crystal, symmetry, system, method, remark, result
BeZn3Se4, P-43m, selenium self-interstitial, ML-HSE06, further charges may be stable, transition level above valence band (+1/0) 0.45 eV
BaS3, P-421m, arsenic-on-sulfur substitution, ML-HSE06, further charges may be stable, transition level above valence band (0/-1) 1.23 eV